# Values estimated by a neural network for materials that may not exist (not simulated directly)

Calculations on Hf2Pd4Zn3 in C2/m with ML-r²SCAN yield a 633 nm reflectance of 54 %.

Calculations on SnCuLa in P63/mmc with ML-r²SCAN yield a 633 nm reflectance of 47 %.